Properties predicted by machine learning for possibly hypothetical materials (not simulated directly):

At the ML-r²SCAN with HSE06's shift level, melt-quenched amorphous Hf₁₂Se₅₁S₃₇ (remark: a learned potential made the glass; this method failed a lab check) shows a predicted Tauc gap of 1.65 eV.
According to ML-r2SCAN, Y2Bi2Te3S3 (P42mc) has a shear elastic modulus of 19.3 GPa.
According to ML-HSE06, amorphous Si44Al41Sr15 oxynitride with 30% N (remark: a learned potential made the glass) has a predicted E_g (with band tails) of 4.27 eV.
At the ML-r²SCAN with hybrid band edges level, a-Lu₀.₇Si₀.₃O₀.₉₁N₀.₃₉ on 4H-SiC (remark: a learned potential made the glass; this method failed a lab check) shows a CBO (insulator − the semiconductor) of 0.58 eV.
According to ML-r²SCAN+rVV10 with HSE06 band edges, monolayer TiS₃ supported on Co (101̄0) (remark: this method failed a lab check) has an electron barrier height of 0.14 eV.
At the ML-r²SCAN with HSE06 band edges level, PdZn in contact with β-Ga₂O₃ (2̄01) (remark: this method failed a lab check) shows an electron barrier height of 0.70 eV.
According to ML-r2SCAN, melt-quenched amorphous (Al₂O₃)₀.₂₄₂(SiO₂)₀.₄₆(MgO)₀.₂₉₈ (remark: a learned potential made the glass) has a predicted E_g (with band tails) of 4.24 eV.
At the ML-PBEsol level, a (100)-oriented surface of MgSn (C2/m, No. 12) shows a WF of 3.94 eV.
At the ML-HSE06 level, substitutional tellurium on the antimony site (Te_Sb) in ordered Ga₀.₇₅Al₀.₂₅Sb (P4̄3m, No. 215) (remark: further charges may be stable) shows an ε(0/-) − E_v of 1.23 eV.
At the ML-r²SCAN with HSE06 band edges level, LaIr5 on 3C-SiC(001) (remark: this method failed a lab check) shows an electron barrier height of 0.52 eV.
According to ML-r²SCAN+rVV10, InGaTe3 (Cm) has an effective mass of a hole (m*_h) of 0.52 m_0.
At the ML-HSE06 + SOC level, the In₀.₁₈₇₅Ga₀.₈₁₂₅As₀.₅Sb₀.₅/MgSe₀.₉₃₇₅S₀.₀₆₂₅ interface on MgS(110) (remark: this method failed a lab check) shows a VBO (first layer − the second layer) of 2.41 eV.